Machine-learned estimates follow: all values approximate what the named method would give, and none is a calculation or measurement. Some random noise has been added.

Within ML-estimated r2SCAN, the segregation energy (energy change on moving the dopant from inside the semiconductor to its most stable interface site) for an extra Ru atom between lattice sites at the boundary between Ge(001) and a film of Sc (remark: an idealized interface) comes to -2.1 eV.
This section concerns substitutional N at an interface site in the amorphous Al0.9Mg0.1O1.45/SiGe(001) stack (remark: an idealized interface; a learned potential made the glass), whose dopant segregation energy (best interface site relative to the semiconductor interior, negative if the interface is preferred) in ML-estimated r2SCAN is -1.7 eV.
As for a complex of the Nb_i defect and Ru at an interstitial site at nearest-neighbour separation in Si, the neutral binding energy (referenced to the two isolated neutral defects, positive if pairing is favoured) with ML-estimated HSE06 comes out at about 1.1 eV.
When HfIr3 on Si(111) with the C_Si substitutional defect at the interface (remark: an idealized interface) is treated with ML-estimated r2SCAN, the bulk-to-interface segregation energy is -0.76 eV.
The ML-estimated r2SCAN+rVV10 number for the relaxed work of adhesion of the interface between Mg(0001) and rock salt-type TiC(001) containing 8.8 atoms of F per square nanometre (remark: this method has passed no lab check, and failed one on pairs that react) is 1.5 J/m².
Using ML-estimated HSE06, we find that the attachment energy (one extra neutral interstitial joining a neutral cluster, positive if bound) for germanium containing one Co atom in an interstitial position attached to the Sn2V cluster is 2.7 eV.
For Au(001)/rutile-type IrO2(110) with 2.5 N atoms per square nanometre between film and substrate (remark: this method has passed no lab check, and failed one on pairs that react), ML-estimated r2SCAN+rVV10 gives the relaxed adhesion energy (work per area to split the interface, minimized over which surface keeps the impurity) as 0.99 J/m².
For a system consisting of silicon with an extra N atom between lattice sites sitting right next to the C interstitial, the ML-estimated HSE06 binding energy (energy released when two neutral defects form a neutral pair) is 2.80 eV.
Going by ML-estimated HSE06, the cluster binding energy (isolated neutral vacancy and dopants minus the neutral cluster) for a vacant site bordered by two Sb and one C in substitutional positions in silicon should be about 4.09 eV.
ML-estimated HSE06 predicts the binding energy (neutral pair relative to its separate neutral parts, positive if bound) for the Au interstitial and B at an interstitial site on neighbouring sites in Al2O3 (C2/m) to be 2.0 eV.
The ML-estimated HSE06 result for the sequential binding energy (energy with which the preformed neutral cluster holds one further neutral interstitial) of an interstitial Ag atom added to a vacant site bordered by four As in substitutional positions in silicon is 3.3 eV.
Entry for GaN containing Si at a site normally held by N and the P_Ga substitutional defect as nearest neighbours: ML-estimated HSE06 binding energy (separated minus paired, all defects neutral) = about 3.5 eV.
Result for the nearest-neighbour configuration of Cr substituting for Ge and H substituting for Ge in germanium, ML-estimated HSE06 level, binding energy (separated minus paired, all defects neutral): 1.56 eV.
Here the segregation energy per dopant atom for substitutional Se at the buried interface of Nb4N5 (relaxed from COD 1539323)-covered Si(001) (remark: an idealized interface) is given by ML-estimated r2SCAN as -1.6 eV.
